Machine-learning estimates, not calculations

- trigonal Ag2F (10-10) grown on rhombohedral La4Ti3O12 (01-12): ML-estimated r2SCAN+rVV10 (remark: this method failed a lab check: work of separation) ideal work of separation (W_sep) 1.4 J m⁻²
- NaTl-type LiGa (111) grown on orthorhombic BaH2 (100): ML-estimated r2SCAN+rVV10 (remark: this method failed a lab check: work of separation) ideal work of separation (W_sep) 0.9 J m⁻²
- cubic ZnAl2O4 (111) grown on tetragonal LuPO4 (110): ML-estimated r2SCAN+rVV10 ideal work of separation (W_sep) 1.5 J m⁻²
- R-3m Ba3Nb2O8(0001) on P63mc AlN(10-10): ML-estimated r2SCAN+rVV10 ideal work of separation (W_sep) 1.7 J m⁻²
- hexagonal Co (10-11) grown on columbite MgNb2O6 (100): ML-estimated r2SCAN+rVV10 (remark: this method failed a lab check: work of separation) ideal work of separation (W_sep) 0.7 J m⁻²
- Pnma Cr3C(010) on Fddd TiGe2(001): ML-estimated r2SCAN+rVV10 ideal work of separation (W_sep) 4.9 J m⁻²
- perovskite KMgH3 (100) grown on tetragonal ZnGa2Se4 (100): ML-estimated r2SCAN+rVV10 ideal work of separation (W_sep) 0.2 J m⁻²
- I-42m V3S(110) on Fd-3m YPt2(110): ML-estimated r2SCAN+rVV10 ideal work of separation (W_sep) 3 J m⁻²
- tetragonal V5Si3 (101) grown on fcc Ag (110): ML-estimated r2SCAN+rVV10 ideal work of separation (W_sep) 2.3 J m⁻²
- P63/m Nb3Se4(10-10) on Fdd2 Ag2O3(010): ML-estimated r2SCAN+rVV10 (remark: this method failed a lab check: work of separation) ideal work of separation (W_sep) 3.7 J m⁻²
- orthorhombic PtGe (101) grown on orthorhombic Hf3AlN (001): ML-estimated r2SCAN+rVV10 ideal work of separation (W_sep) 3.3 J m⁻²
- orthorhombic NiGe (101) grown on rhombohedral PtTe (0001): ML-estimated r2SCAN+rVV10 ideal work of separation (W_sep) 1.4 J m⁻²
- hexagonal ZrB2 (10-11) grown on anti-ThCr2Si2-type Gd2BiO2 (101): ML-estimated r2SCAN+rVV10 ideal work of separation (W_sep) 1.6 J m⁻²
- cubic CoGa (110) grown on tetragonal CuAl2 (211): ML-estimated r2SCAN+rVV10 ideal work of separation (W_sep) 3.2 J m⁻²
- Im-3m K(111) on C2221 Y3TaO7(110): ML-estimated r2SCAN+rVV10 (remark: this method failed a lab check: work of separation) ideal work of separation (W_sep) 0.6 J m⁻²
- P-3m1 PtTe2(0001) on P63/mmc ZrNi3(0001): ML-estimated r2SCAN+rVV10 ideal work of separation (W_sep) 1.9 J m⁻²
- fcc Pt (111) grown on trigonal BaMg2P2 (0001): ML-estimated r2SCAN+rVV10 (remark: this method failed a lab check: work of separation) ideal work of separation (W_sep) 2.5 J m⁻²
- Pm-3m ScPt3(100) on Pm-3m SrTl(110): ML-estimated r2SCAN+rVV10 ideal work of separation (W_sep) 2.9 J m⁻²
- cubic Laves phase PrPt2 (110) grown on tetragonal Cu2CdGeSe4 (001): ML-estimated r2SCAN+rVV10 (remark: this method failed a lab check: work of separation) ideal work of separation (W_sep) 1.9 J m⁻²
- R32 Ni3Se2(01-12) on P6/mmm TaB2(10-11): ML-estimated r2SCAN+rVV10 ideal work of separation (W_sep) 1.5 J m⁻²
- hexagonal Re (10-10) grown on fcc Al (100): ML-estimated r2SCAN+rVV10 ideal work of separation (W_sep) 4.4 J m⁻²
- hexagonal Nb3S4 (10-10) grown on cubic antiperovskite Ca3PN (110): ML-estimated r2SCAN+rVV10 (remark: this method failed a lab check: work of separation) ideal work of separation (W_sep) 2.1 J m⁻²
- P21/m ZrTe3(10-1) on Pnma MoO3(100): ML-estimated r2SCAN+rVV10 (remark: this method failed a lab check: work of separation) ideal work of separation (W_sep) 0.6 J m⁻²
- Fm-3m Cu(111) on Pa-3 RuTe2(100): ML-estimated r2SCAN+rVV10 (remark: this method failed a lab check: work of separation) ideal work of separation (W_sep) 1.6 J m⁻²